Estimated by a model fitted to DFT

With estimated HSE06, we obtain for molybdenum substituting for carbon adjacent to a carbon self-interstitial ($\mathrm{Mo_{C}}$–$\mathrm{C_{i}}$) in 4H-SiC (P6$_3$mc) (remark: shallow levels aren't counted) a trap depth E$_c$ − E$_t$ (+2/+1) of 2.06 eV.

With estimated HSE06, we obtain for a vacancy of O next to interstitial Ni in monoclinic HfO2 (P21/c) a binding energy of the complex (positive if bound) for neutral defects of 1.09 eV.